# Machine-learning estimates for real and hypothetical materials (not first-principles results)

Ga36Se64 glass
functional: ML-r²SCAN with HSE06's shift
remark: a learned potential made the glass; this method failed a lab check
predicted Tauc gap: 1.7 eV

Al0.47Si0.35La0.18OxNy glass (N/(N+O) = 0.5)
functional: ML-r²SCAN with HSE06's shift
remark: a learned potential made the glass; this method failed a lab check
predicted Tauc gap: 4.5 eV

amorphous In26Se74
functional: ML-r²SCAN with HSE06's shift
remark: a learned potential made the glass; this method failed a lab check
predicted Tauc gap: 1.3 eV

B0.69Ta0.15Ca0.16OxNy glass (N/(N+O) = 0.32)
functional: ML-r²SCAN with HSE06's shift
remark: a learned potential made the glass; this method failed a lab check
predicted Tauc gap: 4.1 eV

amorphous Si72Zr21Al7 oxynitride with 50% N
functional: ML-r²SCAN with HSE06's shift
remark: a learned potential made the glass; this method failed a lab check
predicted Tauc gap: 3.8 eV

In0.68La0.32O1.5 glass
functional: ML-r²SCAN with HSE06's shift
remark: a learned potential made the glass; this method failed a lab check
predicted Tauc gap: 2.8 eV

amorphous Al60Hf28Y7Si5 oxide
functional: ML-r²SCAN with HSE06's shift
remark: a learned potential made the glass; this method failed a lab check
predicted Tauc gap: 5.9 eV

amorphous 36.1Ta₂O₅-34HfO₂-15SrO-15ZrO₂ (mol%)
functional: ML-r²SCAN with HSE06's shift
remark: a learned potential made the glass; this method failed a lab check
predicted Tauc gap: 4.9 eV

amorphous Zn65W20Si15 oxide
functional: ML-r²SCAN with HSE06's shift
remark: a learned potential made the glass; this method failed a lab check
predicted Tauc gap: 4.0 eV

amorphous B54Si27Al19 oxide
functional: ML-r²SCAN with HSE06's shift
remark: a learned potential made the glass; this method failed a lab check
predicted Tauc gap: 7.5 eV

amorphous 82.2SiO₂·8.1La₂O₃·9.7CaO
functional: ML-r²SCAN with HSE06's shift
remark: a learned potential made the glass; this method failed a lab check
predicted Tauc gap: 6.6 eV

Si0.43Al0.34Y0.23O1.715 glass
functional: ML-r²SCAN with HSE06's shift
remark: a learned potential made the glass; this method failed a lab check
predicted Tauc gap: 6.4 eV

Zn0.58Si0.21Sc0.21OxNy glass (N/(N+O) = 0.13)
functional: ML-r²SCAN with HSE06's shift
remark: a learned potential made the glass; this method failed a lab check
predicted Tauc gap: 3.6 eV

Al0.44Pb0.36Zr0.11Sc0.09O1.375 glass
functional: ML-r²SCAN with HSE06's shift
remark: a learned potential made the glass; this method failed a lab check
predicted Tauc gap: 3.5 eV

Zr0.4Ta0.33Ge0.27O2.165 glass
functional: ML-r²SCAN with HSE06's shift
remark: a learned potential made the glass; this method failed a lab check
predicted Tauc gap: 5.0 eV

amorphous Si75K13P7Ti5 oxide
functional: ML-r²SCAN with HSE06's shift
remark: a learned potential made the glass; this method failed a lab check
predicted Tauc gap: 4.9 eV